{"formula": "RbCuO₂", "sg": "P3̄1m", "case": "neutral O vacancy (VO)", "xc": "ML-r²SCAN", "vacancy-induced change in total magnetic moment [μ_B]": -0.001}